Calculated results with some random noise added

N incorporated on the Te sublattice adjacent to a Zn vacancy defect in cubic ZnTe was studied in approximate HSE06 (remark: N_Te–v_Zn(+1) can rearrange into a lower defect; the host may rearrange around N_Te–v_Zn(+1); N_Te–v_Zn can rearrange into a lower defect), where its binding energy (positive if they attract) (N_Te(-1) + v_Zn(0) + 2 h⁺ → N_Te–v_Zn(+1)) equals 0.44 eV.

Within approximate r2SCAN, N migration by the interstitial mechanism in GaP (space group F-43m) (zinc-blende, charge 0, unpaired electrons: 1) is found to have a migration barrier (in all three dimensions) of 1.71 eV.

Within approximate HSE06, Cu incorporated on the Ga sublattice adjacent to Si incorporated on the As sublattice in zinc-blende GaAs (space group F-43m, #216) (remark: Cu_Ga–Si_As can rearrange into a lower defect) is found to have a binding energy (positive if they attract) (Cu_Ga(-1) + Si_As(-1) → Cu_Ga–Si_As(-2)) of -0.33 eV.

F incorporated on the O sublattice adjacent to Si incorporated on the Y sublattice in C-type Y2O3 was studied in approximate HSE06, where its binding energy (positive if they attract) (between neutral defects) equals 1.38 eV.

C on N's site next to C on N's site in wurtzite AlN (space group P63mc) was studied in approximate HSE06 (remark: C_N–C_N(+3) may not be converged), where its transition level below conduction band (+3/+2) equals 4.59 eV.

Within approximate HSE06, Be incorporated on the Ga sublattice adjacent to Ca incorporated on the Ga sublattice in hexagonal GaN is found to have a binding energy (positive if they attract) (Be_Ga(0) + Ca_Ga(0) → Be_Ga–Ca_Ga(0)) of 1.1 eV.

Within approximate HSE06, interstitial Hf (Hf_i) diffusion in Al2O3 (space group C2/m, #12) (θ-phase, q = +4) (remark: The lowest form distorts the whole of the smaller supercell, so paths through it had only the larger one's lighter search; In r2SCAN a form with the displaced host atom further from the guest, or the host further rearranged, lies up to 0.3 eV below the lowest compact form) is found to have a migration barrier (along [0 1 0]) of 1.87 eV.

Within approximate HSE06, interstitial Mg (Mg_i) diffusion in TiO2 (space group P42/mnm, #136) (rutile, q = +2) is found to have a migration barrier (along [0 0 1]) of 0.15 eV.

Interstitial Zr (Zr_i) diffusion in GeO2 (space group P3121, #152) (α-quartz, q = +2) was studied in approximate r2SCAN (remark: At the highest saddle the closed shell isn't the lowest electronic state), where its migration barrier (along [0 0 1]) equals 2.27 eV.

N incorporated on the C sublattice adjacent to a C vacancy defect in 4H-SiC (space group P63mc, #186) was studied in approximate HSE06, where its transition level above valence band (+2/+1) equals 1.45 eV.

Within approximate HSE06, F incorporated on the O sublattice adjacent to F incorporated on the O sublattice in HfZrO4 (space group Pc, #7) (ordered alloy structure) is found to have a binding energy (positive if they attract) (between neutral defects) of -0.02 eV.

Within approximate HSE06, the C self-interstitial adjacent to the C self-interstitial in diamond (C) is found to have a binding energy (positive if they attract) (C_i(0) + C_i(+1) → C_i–C_i(+1)) of 6.55 eV.

Within approximate HSE06, Ga incorporated on the Mg sublattice adjacent to Ga incorporated on the Mg sublattice in rock-salt MgO is found to have a transition level above valence band (+2/0) of 5.63 eV.

Within approximate HSE06, Al on Si's site next to C on Si's site in β-Si3N4 (space group P63/m) (remark: the host may rearrange around Al_Si–C_Si(+1)) is found to have a transition level above valence band (+1/0) of -0.01 eV.

Within approximate HSE06, Ga incorporated on the Sn sublattice adjacent to Ga incorporated on the Sn sublattice in α-SnO (space group P4/nmm, #129) is found to have a transition level above valence band (+2/0) of 0.18 eV.

P migration by the interstitial mechanism in WS2 (space group P63/mmc) (bulk 2H, charge -1) was studied in approximate r2SCAN, where its migration barrier (within the (0 0 1) plane) equals 1.96 eV.

Nb incorporated on the Hf sublattice adjacent to Zr incorporated on the Hf sublattice in baddeleyite-type HfO2 was studied in approximate HSE06, where its transition level above valence band (0/-1) equals 4.68 eV.

Within approximate HSE06, Mg incorporated on the Al sublattice adjacent to an O vacancy defect in rhombohedral LaAlO3 (space group R-3c, #167) is found to have a binding energy (positive if they attract) (between neutral defects) of 4.24 eV.

Within approximate HSE06, In incorporated on the Zn sublattice adjacent to a Se vacancy defect in zinc-blende ZnSe is found to have a binding energy (positive if they attract) (In_Zn(+1) + v_Se(+2) → In_Zn–v_Se(+3)) of -1.39 eV.

As incorporated on the Te sublattice adjacent to a Cd vacancy defect in cubic CdTe was studied in approximate HSE06 (remark: the host may rearrange around As_Te–v_Cd(-1); As_Te–v_Cd can rearrange into a lower defect), where its transition level below conduction band (-1/-2) equals 0.16 eV.

Ge migration by the vacancy mechanism in In2O3 (space group Ia-3) (bixbyite, on In's site, paired with a vacancy of In, charge -2) was studied in approximate HSE06, where its migration barrier (in all three dimensions) equals 2.14 eV.

Within approximate r2SCAN, interstitial Ca (Ca_i) diffusion in InGaZnO4 (space group P2/m, #10) (ordered crystalline, q = +2) is found to have a migration barrier (along [0 1 0]) of 1.02 eV.

Within approximate HSE06, a C interstitial adjacent to an O interstitial in diamond cubic Si is found to have a binding energy (positive if they attract) (C_i(+1) + O_i(0) → C_i–O_i(+1)) of 1.77 eV.

B incorporated on the Si sublattice adjacent to N incorporated on the O sublattice in α-quartz SiO2 was studied in approximate HSE06 (remark: B_Si–N_O(+3) may not be converged; the host may rearrange around B_Si–N_O(+3)), where its binding energy (positive if they attract) (Fermi level at the valence band's top) equals 2.78 eV.